Sr₃CaSb₂ (space group Immm, no. 71) by ML-GW (G0W0 from HSE06) -> estimated E_gap 0.51 eV
Sc₄Ga₂S (space group C2/m, no. 12) by ML-r2SCAN -> intraband plasma frequency 2.62 eV
a-B₂Ge₂O₇/Si by ML-r2SCAN with hybrid band edges (remark: a learned potential made the glass; this method failed a lab check) -> conduction band offset ΔE_c (positive if lower in the semiconductor) 1.97 eV
Ni₂₂Ge₇S₄ (space group F4̄3m, no. 216) by ML-r2SCAN+rVV10 -> G-modulus 59 GPa
BeS(110)/K₃Bi(0001) interface by ML-r2SCAN+rVV10 (remark: this method failed a lab check) -> ideal work of separation 0.27 J/m²
Ti₃Nb₁₂Hg₄H₆Se₂S₅ (space group P4/nmm, no. 129) by ML-r2SCAN -> estimated E_gap 0.00 eV
Ni₂Si deposited on AlGaN₂(0001̄) by ML-r2SCAN with HSE06 band edges (remark: this method failed a lab check) -> barrier height Φ_Bn 1.82 eV
Fm-3m TaN(100) on P42/mnm ZnF2(110) by ML-r2SCAN+rVV10 with HSE06 band edges (remark: this method failed a lab check) -> barrier height Φ_Bn 0.62 eV
amorphous Sb₃₄Ge₂₈Te₂₁As₁₇ by ML-r2SCAN+rVV10 (remark: a learned potential made the glass) -> elastic modulus (E) 34.0 GPa
amorphous Hf43Al23La20Ti14 oxide by ML-r2SCAN+rVV10 (remark: a learned potential made the glass) -> elastic modulus (E) 123 GPa
ZnₓCd₁₋ₓSe (x = 0.5)/Hg₀.₁₈₇₅Cd₀.₁₂₅Mg₀.₆₈₇₅Se heterojunction on a (001) Zn₀.₁₂₅Cd₀.₈₇₅Se substrate by ML-HSE06 with spin–orbit coupling (remark: this method failed a lab check) -> conduction band offset ΔE_c (positive if lower in the first layer) 0.19 eV
(001)-oriented CeCo₂Ge₂ surface (space group I4/mmm, no. 139) by ML-r2SCAN -> work function Φ 2.36 eV
Ac2CoHfO6 (space group P21/c) by ML-r2SCAN+U (remark: without LO-TO splitting) -> highest Γ-point phonon frequency 694 cm⁻¹
KTaF6 (space group Ia-3) by ML-r2SCAN -> hole eff. mass 24.4 m_e
Y₅Pd₂Te (space group I4/mcm, no. 140) by ML-r2SCAN -> formation energy from the elements -0.86 eV per atom
Ca0.5Pb0.5HfO3/Ca0.5Pb0.5Sn0.5Ti0.5O3 on Ca0.5Pb0.5Sn0.5Ti0.5O3(001) by an ML model of a dielectric-dependent hybrid with spin–orbit coupling (remark: this method failed a lab check) -> conduction band offset ΔE_c (positive if lower in the first layer) -0.95 eV
amorphous Se₄₇Te₃₈Sb₁₀S₅ by an ML model of a learned potential -> volumetric mass density 5.06 g cm⁻³
KZnInSe₃ (space group Cmcm, no. 63), (In_K + K_In) defect complex, charge: 0 by ML-r2SCAN+rVV10 -> site-exchange energy for two neighboring atoms 1.89 eV
MgCdTe₂ (space group R3m, no. 160), interstitial nitrogen, in the growth environment that most promotes this defect by ML-r2SCAN+rVV10 with HSE06 band edges (remark: further charges may be stable) -> defect formation energy at mid-gap 3.69 eV
amorphous Ga76Si19Sc5 oxide by ML-r2SCAN+rVV10 (remark: a learned potential made the glass) -> formation energy E_f -2.28 eV per atom
CuTe(001)/body-centered cubic W(110) interface by ML-r2SCAN+rVV10 (remark: this method failed a lab check) -> ideal work of separation 1.74 J/m²
WO₃(001)/Na(110) interface by ML-r2SCAN+rVV10 with HSE06 band edges -> barrier height Φ_Bn 0.02 eV
amorphous Ta₂O₅-Al₂O₃-HfO₂ (17 mol% Al₂O₃ and 11.3 mol% HfO₂, balance Ta₂O₅) by ML-r2SCAN+rVV10 (remark: a learned potential made the glass) -> elastic modulus (E) 96 GPa
SrMgOF₄ (space group Fdd2, no. 43) by ML-HSE06 -> clamped-ion dielectric permittivity ε(∞) 2.00
Nd2USe5 (space group Pnma) by ML-r2SCAN -> hole eff. mass 2.01 m_e
amorphous SiO₂/HfO₂ with a mixed-oxide dipole layer (50% Li, 50% Sn) by ML-r2SCAN (remark: a learned potential made the glass; this method failed a lab check; the HfO2 is largely crystalline) -> Vth change -0.470 V
Ba₂MgTe₃ (space group I4/mcm, no. 140) by ML-r2SCAN+rVV10, quasi-harmonic to first order -> r2SCAN-calculated average linear thermal expansivity at T = 300 K 18.6 ppm/°C
GeSiBr (space group P3̄m1, no. 164), temperature: 300 by ML-r2SCAN+rVV10 -> directionally averaged lattice thermal conductivity κ_l at 300 K for a monoisotopic composition (Peierls–Boltzmann equation, r2SCAN) 10.7 W/m-K
ZrFe₂ deposited on Si(110) by ML-r2SCAN with HSE06 band edges (remark: this method failed a lab check) -> barrier height Φ_Bn 0.35 eV
La₂(HPO₃)₃ (space group Pnma, no. 62) by ML-r2SCAN -> ion-clamped dielectric constant (r²SCAN) 2.97
Au(100)/Nb₂O₅(100) contact by ML-r2SCAN+rVV10 with HSE06 band edges (remark: this method failed a lab check) -> barrier height Φ_Bn 0.27 eV
Mg(0001)/single-layer GeS junction by ML-r2SCAN+rVV10 with HSE06 band edges (remark: this method failed a lab check) -> barrier height Φ_Bn 0.69 eV